Estimated by a model fitted to DFT

- film of monoclinic CuAl (11-2) on hexagonal MoSe2 (0001): estimated r2SCAN+rVV10 (remark: this method failed a lab check: work of separation) work of separation (WoS) 0.7 J/m^2
- film of rhombohedral PdCoO2 (01-12) on hexagonal Ti2InN (10-10): estimated r2SCAN+rVV10 work of separation (WoS) 2.2 J/m^2